Estimates for ideal, clean interfaces

{"formula": "Fd-3m ZnGa2O4(100) deposited on F-43m AlSb(110)", "xc": "ML-estimated r²SCAN+rVV10", "work of separation [J/m²]": 1.59}
{"formula": "La(001) on NaCl(001) (rock salt structure)", "xc": "ML-estimated r²SCAN+rVV10", "remark": "this method failed a lab check: a work of adhesion's change between two substrates", "work of separation [J/m²]": 0.32}
{"formula": "Fd-3m YIr2(111) deposited on P6_3/mmc Sm(0001)", "xc": "ML-estimated r²SCAN+rVV10", "work of separation [J/m²]": 3.23}
{"formula": "rhombohedral perovskite-structured LaAlO3(10−10)/V(110) interface", "xc": "ML-estimated r²SCAN+rVV10", "remark": "this method failed a lab check: a work of adhesion's change between two substrates", "work of separation [J/m²]": 2.01}
{"formula": "Pm-3m HfIr3(111) deposited on R-3c Cr2O3(0001)", "xc": "ML-estimated r²SCAN+rVV10", "remark": "this method failed a lab check: work of separation", "work of separation [J/m²]": 2.82}
{"formula": "Pnnm Ti2Se(100) deposited on Fm-3m Co(100)", "xc": "ML-estimated r²SCAN+rVV10", "work of separation [J/m²]": 4.14}
{"formula": "Im-3m Li(110) deposited on F-43m BeSe(111)A", "xc": "ML-estimated r²SCAN+rVV10", "remark": "this method failed a lab check: work of separation", "work of separation [J/m²]": 1.04}
{"formula": "Fd-3m ZrW2(110) deposited on P6/mmm NbB2(10-11)", "xc": "ML-estimated r²SCAN+rVV10", "work of separation [J/m²]": 4.5}
{"formula": "Pnma MgB4(100) deposited on Pbcn AlTaO4(010)", "xc": "ML-estimated r²SCAN+rVV10", "work of separation [J/m²]": 1.03}
{"formula": "Pm-3m SrMg(100) deposited on Fm-3m HfO2(111)", "xc": "ML-estimated r²SCAN+rVV10", "remark": "this method failed a lab check: work of separation", "work of separation [J/m²]": 1.08}
{"formula": "Pnma PdGe(111) deposited on Pm-3m LaPb3(110)", "xc": "ML-estimated r²SCAN+rVV10", "work of separation [J/m²]": 1.98}
{"formula": "Fm-3m Co2MnSn(110) deposited on P-3m1 Zr5Te6(10-11)", "xc": "ML-estimated r²SCAN+rVV10", "work of separation [J/m²]": 1.58}
{"formula": "Cd(0001) on Li2O(111) (antifluorite structure)", "xc": "ML-estimated r²SCAN+rVV10", "remark": "this method failed a lab check: a work of adhesion's change between two substrates", "work of separation [J/m²]": 0.46}
{"formula": "F-43m CdS(110) on Pnma ThS2(100)", "xc": "ML-estimated r²SCAN+rVV10", "work of separation [J/m²]": 0.36}
{"formula": "Immm Li2PdO2(011) deposited on C2/m NiPS3(001)", "xc": "ML-estimated r²SCAN+rVV10", "work of separation [J/m²]": 0.45}
{"formula": "Im-3m Ta(111) deposited on Pm-3m CoGa(111)", "xc": "ML-estimated r²SCAN+rVV10", "work of separation [J/m²]": 5.08}
{"formula": "Im-3m V(111) deposited on R-3c TeO3(01-12)", "xc": "ML-estimated r²SCAN+rVV10", "remark": "this method failed a lab check: work of separation", "work of separation [J/m²]": 8.37}
{"formula": "La(001) on Sr-ended SrZrO3(101) (orthorhombic perovskite structure)", "xc": "ML-estimated r²SCAN+rVV10", "remark": "this method failed a lab check: a work of adhesion's change between two substrates", "work of separation [J/m²]": 1.04}
{"formula": "I4/mmm ZrAl3(001) on P63/mmc Ti2InN(0001)", "xc": "ML-estimated r²SCAN+rVV10", "work of separation [J/m²]": 4.01}
{"formula": "Pnna GeAsSe(001) deposited on Pnma Sr3GeO(010)", "xc": "ML-estimated r²SCAN+rVV10", "work of separation [J/m²]": 0.74}
{"formula": "Fm-3m Pb(100) deposited on Fm-3m SrCl2(111)", "xc": "ML-estimated r²SCAN+rVV10", "remark": "this method failed a lab check: work of separation", "work of separation [J/m²]": 0.21}
{"formula": "Ccce AuSn4(110) on R-3m KHoS2(0001)", "xc": "ML-estimated r²SCAN+rVV10", "remark": "this method failed a lab check: work of separation", "work of separation [J/m²]": 0.6}
{"formula": "R-3m Sb(01-15) deposited on Fddd TiGe2(010)", "xc": "ML-estimated r²SCAN+rVV10", "work of separation [J/m²]": 1.14}
{"formula": "rhombohedral trifluoride-structured AlF3(01−12)/V(110) interface", "xc": "ML-estimated r²SCAN+rVV10", "remark": "this method failed a lab check: a work of adhesion's change between two substrates", "work of separation [J/m²]": 1}